Ni3Si (110) grown on cubic C (110); ML-r²SCAN+rVV10 (remark: this method failed a lab check); work of separation 4.8 J/m²
Cu2GeTe3 (010) grown on Bi2O2Se (103); ML-r²SCAN+rVV10 (remark: this method failed a lab check); work of separation 0.5 J/m²
NbPd3 (001) grown on NdGaO3 (100); ML-r²SCAN+rVV10 (remark: this method failed a lab check); work of separation 2.6 J/m²
Im-3m Ta(111) on P63/mmc Mg(0001); ML-r²SCAN+rVV10 (remark: this method failed a lab check); work of separation 2.5 J/m²
P213 RuSi(110) on P-42m AgIn5Se8(001), fit 2; ML-r²SCAN+rVV10 (remark: this method failed a lab check); work of separation 1.0 J/m²
P63/mmc SrIn2P2(10-10) on Cmcm Hf3AlN(001); ML-r²SCAN+rVV10 (remark: this method failed a lab check); work of separation 1.6 J/m²
Nb (110) grown on Mg (10-10), fit 3; ML-r²SCAN+rVV10 (remark: this method failed a lab check); work of separation 2.5 J/m²
NaI (100) grown on AlTaO4 (010); ML-r²SCAN+rVV10 (remark: this method failed a lab check); work of separation 0.6 J/m²
BaNbO3 (110) grown on cubic CdSe (110), fit 3; ML-r²SCAN+rVV10 (remark: this method failed a lab check); work of separation 1.0 J/m²
I4/mmm La2BiO2(101) on C2/c BiVO4(11-1), fit 4; ML-r²SCAN+rVV10 (remark: this method failed a lab check); work of separation 1.3 J/m²
WC (10-10) grown on Zn2SnO4 (010) [spinel (110)]; ML-r²SCAN+rVV10 (remark: this method failed a lab check); work of separation 2.2 J/m²
F-43m InP(110) on R-3c AlF3(01-12); ML-r²SCAN+rVV10 (remark: this method failed a lab check); work of separation 0.5 J/m²
R-3m Th3N4(0001) on P4/mmm Ba2Nb5O9(001); ML-r²SCAN+rVV10 (remark: this method failed a lab check); work of separation 1.4 J/m²
MnBi (10-10) grown on CuInTe2 (001); ML-r²SCAN+rVV10 (remark: this method failed a lab check); work of separation 1.0 J/m²
Pt (111) grown on Hf2Si (001), fit 2; ML-r²SCAN+rVV10 (remark: this method failed a lab check); work of separation 6.2 J/m²
I41/amd Zr9S2(110) on Fm-3m NaH(100), fit 2; ML-r²SCAN+rVV10 (remark: this method failed a lab check); work of separation 1.0 J/m²
ZrRh3 (100) grown on SrSn2As2 (0001); ML-r²SCAN+rVV10 (remark: this method failed a lab check); work of separation 2.5 J/m²
Bi4Si3O12 (110) grown on Ca (110), fit 3; ML-r²SCAN+rVV10 (remark: this method failed a lab check); work of separation 3.4 J/m²
Al (100) grown on MgCN2 (01-12), fit 2; ML-r²SCAN+rVV10 (remark: this method failed a lab check); work of separation 0.4 J/m²
SrPd5 (10-10) grown on Bi2Te3 (0001); ML-r²SCAN+rVV10 (remark: this method failed a lab check); work of separation 1.8 J/m²
TaSi2 (10-10) grown on ScNbO4 (11-1); ML-r²SCAN+rVV10 (remark: this method failed a lab check); work of separation 1.8 J/m²
WC (10-10) grown on CuInSe2 (110); ML-r²SCAN+rVV10 (remark: this method failed a lab check); work of separation 1.2 J/m²
Ni3C (10-14) grown on CuS (0001); ML-r²SCAN+rVV10 (remark: this method failed a lab check); work of separation 3.0 J/m²
tetragonal ZrO2 (001) grown on CoAl2O4 (100); ML-r²SCAN+rVV10 (remark: this method failed a lab check); work of separation 2.9 J/m²
TiSi2 (010) [Fddd] grown on hexagonal BN (0001); ML-r²SCAN+rVV10 (remark: this method failed a lab check); work of separation 0.3 J/m²
NaBr (110) grown on KPrS2 (10-14); ML-r²SCAN+rVV10 (remark: this method failed a lab check); work of separation 0.4 J/m²
LiF (100) grown on CdO (100); ML-r²SCAN+rVV10 (remark: this method failed a lab check); work of separation 0.5 J/m²
AlAs (110) grown on MgSiAs2 (110); ML-r²SCAN+rVV10 (remark: this method failed a lab check); work of separation 1.7 J/m²
GaS (0001) grown on TiAl (110); ML-r²SCAN+rVV10 (remark: this method failed a lab check); work of separation 0.9 J/m²
CuAlS2 (101) grown on cubic La2O3 (110); ML-r²SCAN+rVV10 (remark: this method failed a lab check); work of separation 1.3 J/m²
ScSe (100) grown on MnPt (001); ML-r²SCAN+rVV10 (remark: this method failed a lab check); work of separation 2.5 J/m²
PtSi (011) grown on ZnWO4 (110); ML-r²SCAN+rVV10 (remark: this method failed a lab check); work of separation 1.3 J/m²